Predictions of a model fitted to DFT for real and hypothetical materials:

formula, symmetry, functional, remark, result
"In0.125Ga0.875As0.9375Sb0.0625/Al0.25Ga0.75As0.5Sb0.5 heterostructure, coherently strained to (110)-oriented GaAs", -, ML-HSE06 + spin-orbit coupling, this method failed a lab check, conduction-band offset (second layer minus the first layer) 0.26 eV
monoclinic PdPtS3, "C2/m, monoclinic", ML-r2SCAN, -, ε∞ (r2SCAN) 12.5